# Predictions of a model fitted to DFT for possibly hypothetical materials

## amorphous Co38B29Ga13Ni20
ML-r2SCAN results
remark: a learned potential made the glass
ρ: 8.0 g cm⁻³